compound & theory & remark & energy of formation [eV/atom] \\
\hline
amorphous Ga60Pb18Te22 & ML-r2SCAN+rVV10 & a learned potential made the glass & 0.0 \\
amorphous silicon aluminum titanium bismuth oxide (Si0.68Al0.18Ti0.1Bi0.04O1.89) & ML-r2SCAN+rVV10 & a learned potential made the glass & -3.0 \\
amorphous B72H11Si17 at 2.564 g/cm³ & ML-r2SCAN+rVV10 & a learned potential made the glass & 0.3 \\
Ni-C-Al-Ta metallic glass (23 at.% C, 13 at.% Al and 3 at.% Ta, balance Ni) & ML-DFT-r2SCAN & a learned potential made the glass & 0.0 \\
a-SnON (36 at.% Sn, 48 at.% O and 16 at.% N) & ML-r2SCAN+rVV10 & a learned potential made the glass & -1.3 \\
amorphous Hf59Al31Co5Si5 oxide & ML-r2SCAN+rVV10 & a learned potential made the glass & -3.5 \\
a-O-H-N-Si (16 at.% H, 15 at.% N and 5 at.% Si, balance O, density 1.718 g/cm³) & ML-r2SCAN+rVV10 & a learned potential made the glass & -1.1 \\
amorphous zinc tin tungsten oxide (Zn0.68Sn0.25W0.07O1.39) & ML-r2SCAN+rVV10 & a learned potential made the glass & -1.7 \\
amorphous zinc zirconium silicon oxide (Zn0.56Zr0.25Si0.19O1.44) & ML-r2SCAN+rVV10 & a learned potential made the glass & -2.5 \\
amorphous zirconium lanthanum boron oxide (Zr0.53La0.4B0.07O1.765) & ML-r2SCAN+rVV10 & a learned potential made the glass & -3.7 \\
amorphous indium strontium oxide (In0.94Sr0.06O1.47) & ML-r2SCAN+rVV10 & a learned potential made the glass & -1.8 \\
amorphous Ta39Cu35La21Al5 oxide & ML-r2SCAN+rVV10 & a learned potential made the glass & -2.8 \\
a-Ge-N (18 at.% N, balance Ge, density 2.592 g/cm³) & ML-r2SCAN+rVV10 & a learned potential made the glass & 0.2 \\
amorphous Ta64Al16Zr13Si7 oxynitride with 85% N & ML-r2SCAN+rVV10 & a learned potential made the glass & -1.6 \\
a-Ge-Te-Ga (19 at.% Te and 16 at.% Ga, balance Ge) & ML-r2SCAN+rVV10 & a learned potential made the glass & 0.1 \\
amorphous Si82Al11Na7 oxide & ML-r2SCAN+rVV10 & a learned potential made the glass & -3.0 \\
amorphous yttrium titanium aluminum oxide (Y0.44Ti0.42Al0.14O1.71) & ML-r2SCAN+rVV10 & a learned potential made the glass & -3.6 \\
a-HfZrON (24.3 at.% Hf, 12.5 at.% Zr, 42.3 at.% O and 20.9 at.% N) & ML-r2SCAN+rVV10 & a learned potential made the glass & -3.0 \\
amorphous Si80Co13Al7 oxynitride with 49% N & ML-r2SCAN+rVV10 & a learned potential made the glass & -1.9 \\
a-Si-Ge-Se-Ga (27 at.% Ge, 22 at.% Se and 13 at.% Ga, balance Si) & ML-r2SCAN+rVV10 & a learned potential made the glass & 0.0 \\
Fe-Co-P metallic glass (9 at.% Co and 5 at.% P, balance Fe) & ML-DFT-r2SCAN & a learned potential made the glass & 0.0 \\
amorphous Fe64Ga18P18 & ML-DFT-r2SCAN & a learned potential made the glass & -0.1 \\
a-Co3H (density 2.515 g/cm³) & ML-r2SCAN+rVV10 & a learned potential made the glass & 0.3 \\
Zr-Y metallic glass (18 at.% Y, balance Zr) & ML-DFT-r2SCAN & a learned potential made the glass & 0.2 \\
amorphous Ti-doped GeO2 (24 cation % Ti) & ML-r2SCAN+rVV10 & a learned potential made the glass & -2.1 \\
a-Co-B-Si (35 at.% B and 11 at.% Si, balance Co) & ML-DFT-r2SCAN & a learned potential made the glass & -0.1 \\
amorphous hafnium magnesium lutetium oxide (Hf0.53Mg0.28Lu0.19O1.625) & ML-r2SCAN+rVV10 & a learned potential made the glass & -3.6 \\
Zr-Cu-La-Ta metallic glass (25 at.% Cu, 19 at.% La and 8 at.% Ta, balance Zr) & ML-DFT-r2SCAN & a learned potential made the glass & 0.1 \\
amorphous hafnium lutetium oxide (Hf0.85Lu0.15O1.925) & ML-r2SCAN+rVV10 & a learned potential made the glass & -3.7 \\
a-Te-Se-Si-Ge (34 at.% Se, 14 at.% Si and 11 at.% Ge, balance Te) & ML-r2SCAN+rVV10 & a learned potential made the glass & -0.1 \\
a-Te-S-Si (21 at.% S and 14 at.% Si, balance Te) & ML-r2SCAN+rVV10 & a learned potential made the glass & -0.1 \\
a-SiBaAlON (25.9 at.% Si, 15.6 at.% Ba, 3.1 at.% Al, 22.2 at.% O and 33.2 at.% N) & ML-r2SCAN+rVV10 & a learned potential made the glass & -2.0 \\